Estimates for ideal, clean interfaces

| Compound | Theory | Remark | Work of separation [J/m²] |
|---|---|---|---|
| Mo2N(101) on TiB(210) | ML-predicted r2SCAN+rVV10 | - | 4.55 |
| Au(110) on AlF3(10-14) | ML-predicted r2SCAN+rVV10 | this method failed a lab check: work of separation | 0.41 |
| Nb2AlC(10-10) on MgCl2(0001) | ML-predicted r2SCAN+rVV10 | this method failed a lab check: work of separation | 0.32 |
| Pm-3m LaZn(110) on Pm-3m Cu3Au(110) | ML-predicted r2SCAN+rVV10 | - | 2.87 |
| Ni3Ge(111) on NiSi2(111) | ML-predicted r2SCAN+rVV10 | - | 3.09 |
| LaGa2(10-11) on Sn(101) | ML-predicted r2SCAN+rVV10 | - | 1.64 |
| ScPt(110) on hexagonal Co(10-10) | ML-predicted r2SCAN+rVV10 | - | 3.27 |
| cubic SrZrO3(110) on CdSiAs2(101) | ML-predicted r2SCAN+rVV10 | - | 0.69 |